MgGe2Te3 in Immm; ML-r2SCAN+rVV10; m<sub>e</sub>* 0.17 m₀
Mg(C<sub>2</sub>H<sub>3</sub>O<sub>2</sub>)<sub>2</sub>·2H<sub>2</sub>O in C2/c; ML-r2SCAN+rVV10; m<sub>e</sub>* 3 m₀
Fr2ZrFBr5 in I4mm; ML-r2SCAN+rVV10; m<sub>e</sub>* 2.5 m₀
TiCs<sub>3</sub>F<sub>7</sub> in Cm; ML-r²SCAN; m<sub>e</sub>* 38 m₀
indium oxide chloride (InOCl) in Fddd; ML-r²SCAN; m<sub>e</sub>* 0.3 m₀
CaSbS<sub>2</sub>I in P2<sub>1</sub>; ML-r2SCAN+rVV10; m<sub>e</sub>* 0.5 m₀
ZnCa<sub>2</sub>BaS<sub>4</sub> in Cmcm; ML-r2SCAN+rVV10; m<sub>e</sub>* 0.5 m₀
LiAsSeS in Cc; ML-r2SCAN+rVV10; m<sub>e</sub>* 0.3 m₀
ordered Cd<sub>0.2</sub>Mg<sub>0.8</sub>Te in P2<sub>1</sub>, carriers: both; ML-HSE06 with spin-orbit coupling where it matters, over all directions; m<sub>e</sub>* 0.20 m₀
CdY<sub>2</sub>Te<sub>4</sub> in Fd-3m; ML-r2SCAN+rVV10; m<sub>e</sub>* 0.18 m₀
PaGaGe<sub>2</sub>O<sub>8</sub> in I-4m2; ML-r²SCAN; m<sub>e</sub>* 17 m₀
Cs2KYbCl6 in Fm-3m; ML-r2SCAN+rVV10; m<sub>e</sub>* 25 m₀
Ba7Sr2Bi2Rh2O20 in P21; ML-r²SCAN; m<sub>e</sub>* 13 m₀
AlB<sub>4</sub>P<sub>4</sub>N in R3m; ML-HSE06 with spin-orbit coupling where it matters, over all directions; m<sub>e</sub>* 0.4 m₀
Sr3Sc2O6 in I4/mmm; ML-r2SCAN+rVV10; m<sub>e</sub>* 1.1 m₀
Rb3CdH5 in I4/mcm; ML-r²SCAN; m<sub>e</sub>* 0.9 m₀
Ru<sub>2</sub>SrTe<sub>5</sub> in P-1; ML-r²SCAN; m<sub>e</sub>* 0.9 m₀
C<sub>2</sub>H<sub>5</sub>O<sub>5</sub>P in P2<sub>1</sub>2<sub>1</sub>2<sub>1</sub>; ML-r2SCAN+rVV10; m<sub>e</sub>* 8 m₀
MnCa<sub>2</sub>NaH<sub>6</sub> in Fm-3m; ML-r²SCAN; m<sub>e</sub>* 1.4 m₀
MgCoSi2O6 in C2/c; ML-r2SCAN+U; m<sub>e</sub>* 35 m₀
F10H12CuN6S2 in P21/c; ML-r2SCAN+rVV10; m<sub>e</sub>* 31 m₀
C<sub>16</sub>H<sub>16</sub>N<sub>2</sub>O<sub>5</sub>Ca in P-1; ML-r2SCAN+rVV10; m<sub>e</sub>* 8 m₀
bismuth iodide (BiI<sub>3</sub>) in Pnma; ML-r2SCAN+rVV10; m<sub>e</sub>* 0.9 m₀
Re7O13 in P1; ML-r2SCAN+U; m<sub>e</sub>* 7 m₀
As<sub>9</sub>S<sub>7</sub> in P1; ML-r2SCAN+rVV10; m<sub>e</sub>* 1.6 m₀
Na<sub>2</sub>HAt in P4/nmm; ML-r²SCAN; m<sub>e</sub>* 0.4 m₀
PrAl3(BO3)4 in #15; ML-r²SCAN; m<sub>e</sub>* 2.2 m₀
ordered GeTe<sub>0.5</sub>S<sub>0.5</sub> in Pmc2<sub>1</sub>; ML-r²SCAN; m<sub>e</sub>* 0.26 m₀
YNaCsCl<sub>5</sub> in P1; ML-r2SCAN+rVV10; m<sub>e</sub>* 3 m₀
C34H20CdO8 in P-1; ML-r2SCAN+rVV10; m<sub>e</sub>* 7 m₀
C<sub>9</sub>H<sub>16</sub>O in P3<sub>1</sub>; ML-r2SCAN+rVV10; m<sub>e</sub>* 3 m₀
Mg<sub>32</sub>OTe<sub>31</sub> in P-43m; ML-r2SCAN+rVV10; m<sub>e</sub>* 0.23 m₀